Compound & Symmetry & Functional & Long-wavelength index of refraction \\
\hline
monoclinic NbSeCl$_{3}$ & C2/c, monoclinic & ML-r2SCAN+U+rVV10 shifted to the HSE06 gap & 2.34 \\
Ni2HfO4 & P21/c & ML-r2SCAN+U shifted to the HSE06 gap & 2.10 \\
monoclinic Ca$_{2}$Mn(OH)$_{6}$ & P2$_{1}$/c, monoclinic & ML-r2SCAN+U shifted to the HSE06 gap & 1.68 \\
monoclinic calcium tungsten oxide (CaW$_{2}$O$_{4}$) & P2$_{1}$/m, monoclinic & ML-r2SCAN+U shifted to the HSE06 gap & 2.54 \\
trigonal thallium vanadium fluoride (TlV$_{3}$F$_{18}$) & P$\bar{3}$, trigonal & ML-r2SCAN+rVV10 shifted to the HSE06 gap & 1.73 \\
zircon-type TbVO$_{4}$ & - & ML-r2SCAN shifted to the HSE06 gap & 2.04 \\
monoclinic C$_{14}$H$_{9}$FeNO$_{5}$ & P2$_{1}$, monoclinic & ML-r2SCAN+rVV10 shifted to the HSE06 gap & 1.82 \\
monoclinic gallium oxide (Ga$_{3}$O$_{4}$) & C2/m, monoclinic & ML-r2SCAN shifted to the HSE06 gap & 1.96 \\
monoclinic lead mercury indium iodide (PbHgIn$_{2}$I$_{4}$) & C2/m, monoclinic & ML-r2SCAN+rVV10 shifted to the HSE06 gap & 2.84 \\
Ba2TeF2 & I4/mmm & ML-r2SCAN shifted to the HSE06 gap+SOC & 2.07 \\
monoclinic CP$_{3}$SO$_{2}$F$_{3}$ & P2$_{1}$/c, monoclinic & ML-r2SCAN+rVV10 shifted to the HSE06 gap & 1.74 \\
tetragonal AlCu$_{2}$Ge$_{2}$BSe$_{5}$S & I$\bar{4}$, tetragonal & ML-r2SCAN shifted to the HSE06 gap & 3.05 \\
NaRuF6 & R-3 & ML-r2SCAN shifted to the HSE06 gap & 1.62 \\
triclinic C$_{15}$H$_{14}$Br$_{2}$O$_{4}$ & P$\bar{1}$, triclinic & ML-r2SCAN+rVV10 shifted to the HSE06 gap & 1.77 \\
monoclinic CaTl$_{6}$In$_{6}$AgH$_{6}$F$_{4}$ & C2/m, monoclinic & ML-r2SCAN+rVV10 shifted to the HSE06 gap & 3.27 \\
C12H12NiBr4O4 & C2/c & ML-r2SCAN+rVV10 shifted to the HSE06 gap & 1.77 \\
orthorhombic VCr$_{7}$I$_{7}$BrO$_{48}$ & Pccn, orthorhombic & ML-r2SCAN+rVV10 shifted to the HSE06 gap & 2.07 \\
tetragonal C$_{18}$Li$_{13}$ClN$_{2}$O & I$\bar{4}$m2, tetragonal & ML-r2SCAN+rVV10 shifted to the HSE06 gap & 2.16 \\
cubic lead cadmium sulfide (PbCdS$_{2}$) & Fd$\bar{3}$m, cubic & ML-r2SCAN+rVV10 shifted to the HSE06 gap & 3.14 \\
ZnCrO4 & C2/c & ML-r2SCAN shifted to the HSE06 gap & 2.14 \\
monoclinic C$_{10}$H$_{17}$BN$_{4}$O$_{5}$ & P2$_{1}$, monoclinic & ML-r2SCAN shifted to the HSE06 gap+SOC & 1.65 \\
orthorhombic silver bismuth cobalt sulfide (AgBiCoS$_{3}$) & P2$_{1}$2$_{1}$2$_{1}$, orthorhombic & ML-r2SCAN shifted to the HSE06 gap & 3.15 \\
monoclinic RbAsF$_{4}$ & P2$_{1}$, monoclinic & ML-r2SCAN shifted to the HSE06 gap & 1.496 \\
monoclinic strontium aluminum molybdenum oxide (Sr$_{2}$AlMoO$_{5}$) & Cc, monoclinic & ML-r2SCAN+U shifted to the HSE06 gap & 2.02 \\
Ba3Ca2Cr3In2O15 & P-1 & ML-r2SCAN shifted to the HSE06 gap & 2.04 \\
monoclinic RbNd$_{2}$SbSe$_{8}$ & Cm, monoclinic & ML-r2SCAN+rVV10 shifted to the HSE06 gap & 2.82 \\
H3NaHf2O6 & C2/m & ML-r2SCAN shifted to the HSE06 gap & 1.77 \\
triclinic Hf$_{3}$Sc$_{6}$InAuS$_{17}$ & P$\bar{1}$, triclinic & ML-r2SCAN shifted to the HSE06 gap & 2.66 \\
rhombohedral cesium lithium vanadium oxide (CsLi$_{6}$VO$_{6}$) & R$\bar{3}$m, rhombohedral & ML-r2SCAN shifted to the HSE06 gap & 1.96 \\
Mg3In2As4 & C2/c & ML-r2SCAN+rVV10 shifted to the HSE06 gap & 3.30 \\
hexagonal PbNi$_{6}$Mn$_{2}$Te$_{3}$O$_{18}$ & P6$_{3}$/m, hexagonal & ML-r2SCAN+U shifted to the HSE06 gap & 2.12 \\
tetragonal Mg$_{4}$Sb$_{2}$S & I4/mmm, tetragonal & ML-r2SCAN+rVV10 shifted to the HSE06 gap & 3.07 \\